Zr5NbN6 in C2/m, (131) slab
functional: ML-DFT-r2SCAN
γ_surf: 1.50 J/m2

Be2SiC2 in P42/nmc
functional: ML-r²SCAN, quasi-harmonic to first order
average linear CTE at 300 K (r2SCAN): 5.7 ppm/K

Ti3Mo2Si3 in Amm2
functional: ML-r²SCAN+rVV10
incompressibility: 189 GPa

Cs2NbBr2Cl4 in I4/mmm
functional: ML-r²SCAN+rVV10
effective hole mass: 6.8 m_e